Rough figures, taken from calculations and perturbed at random

## Si, nearest-neighbor B_Si–Cr_i pair
approximate hybrid DFT (HSE06) results
E(0/+1) - E_VBM: -0.38 eV

## monoclinic HfO2 (P21/c), N_i migration, q = +3
approximate hybrid DFT (HSE06) results
migration energy in the (1 0 0) plane: 1.72 eV

## monoclinic ZrO2 (P21/c), Ca on Zr's site next to F on O's site
approximate hybrid DFT (HSE06) results
remark: the host may rearrange around Ca_Zr–F_O(+1)
E(-1/+1) - E_VBM: 0.79 eV

## 4H-SiC, nearest-neighbor B_C–Ga_Si pair
approximate hybrid DFT (HSE06) results
complex binding energy (B_C× + Ga_Si′ → (B_C-Ga_Si)′, energy cost of separating the pair): 0.09 eV

## α-Al2O3 (R-3c), nearest-neighbor C_Al–Zn_Al pair
approximate hybrid DFT (HSE06) results
complex binding energy (neutral pair from neutral constituents, energy cost of separating the pair): 4.57 eV

## beta-Ga2O3 (C2/m), nearest-neighbor Al_Ga–Mg_Ga pair
approximate hybrid DFT (HSE06) results
E(0/+1) - E_VBM: 0.33 eV